Approximate values from a learned model

compound  space group  system  functional  remark  result
Pb5ZnGa6S15  Ama2, no. 40  neutral sulfur vacancy, under sulfur-rich conditions  ML-r2SCAN+rVV10  -  formation enthalpy 2.2 eV
ScIr2Si2  I4/mmm, no. 139  (110)-oriented surface  ML-DFT-r2SCAN  -  γ_surf 1.9 J m⁻²
He2CaZrF6  Cmcm, no. 63  -  ML-DFT-r2SCAN  -  K0 70 GPa
ZrTiPdCu  P4mm, no. 99  -  ML-DFT-r2SCAN  -  elastic shear modulus 58 GPa
Sb-Se-In-Ge glass (29 at.% Se, 18 at.% In and 8 at.% Ge, balance Sb)  -  -  ML-r2SCAN+rVV10  a learned potential made the glass  material density 5.8 g/cm3
ZnBe4(CN2)5  P42/mmc  -  ML-DFT-r2SCAN  -  formation energy per atom -0.4 eV/atom
ThMgAsN  R-3m  -  ML-r2SCAN+rVV10  -  K0 94 GPa
Au(111) grown on AlN(0001)A, lattice match 3  -  -  ML-r2SCAN+rVV10  this method failed a lab check  work of separation 2.0 J m⁻²